{"compound": "amorphous SiO₂/HfO₂ gate stack with 75% Cs–25% Nb oxide dipole layer", "method": "ML-DFT (r2SCAN)", "remark": "a learned potential made the glass; this method failed a lab check; the HfO2 is largely crystalline", "Vth change [V]": -1.732}
{"compound": "ScAu on an AlN(000-1) substrate", "method": "ML-r2SCAN with HSE06 band edges", "remark": "this method failed a lab check", "electron injection barrier [eV]": 1.88}
{"compound": "chromium", "space_group": "Im-3m", "system": "dilute Ti solute", "method": "ML-DFT (r2SCAN)", "solution energy E_sol (elemental solute reference) [eV]": 0.39}
{"compound": "MoSOF₂", "space_group": "P-1", "method": "ML-r2SCAN+rVV10", "shear modulus [GPa]": 20.6}
{"compound": "indium nitride", "space_group": "F-43m", "system": "substitutional Ni impurity at the In site (NiIn)", "method": "ML-hybrid DFT (HSE06)", "remark": "further charges may be stable", "(0/−1) CTL above the VBM [eV]": 0.51}
{"compound": "Ti₃Ca₂O₂Se₂", "space_group": "I4/mmm", "method": "ML-DFT (r2SCAN)", "plasma frequency ω_p [eV]": 2.10}
{"compound": "SiGe (31.25% Ge)/GaP interface, (001) orientation, at the in-plane lattice constant of Si", "method": "ML-HSE06 + SOC", "remark": "this method failed a lab check", "valence band offset ΔE_v (positive if lower in GaP) [eV]": 0.44}
{"compound": "WReRa₄F₁₆", "space_group": "C2/m", "method": "ML-DFT (r2SCAN)", "estimated band gap [eV]": 1.44}
{"compound": "diiron arsenide", "space_group": "P4/nmm", "system": "neutral Fe-site vacancy (VFe), μ_Fe at the Fe-rich limit", "method": "ML-DFT (r2SCAN)", "defect formation energy [eV]": 0.09}
{"compound": "Y₂SbH₃Se₂S₄", "space_group": "C2", "method": "ML-DFT (r2SCAN)", "estimated band gap [eV]": 1.98}
{"compound": "SnAg₂BaSeS₃", "space_group": "P1", "system": "substitutional Si impurity at the Sn site (SiSn), in the growth limit that most favours this defect", "method": "ML-r2SCAN+rVV10 with HSE06 band edges", "remark": "further charges may be stable", "energy of defect formation with the Fermi level at the gap centre [eV]": 0.11}
{"compound": "KLiN₂O₆(0001)", "space_group": "R-3", "method": "ML-DFT (r2SCAN)", "ionization potential [eV]": 5.44}